Machine-learning estimates, not calculations

cubic Y2O3 (Ia-3), complex formed by a Ti atom occupying an Y lattice site and a C atom occupying an O lattice site by ML-predicted HSE06 (remark: shallow levels aren't counted) → transition level above valence band (+1/0) 3.26 eV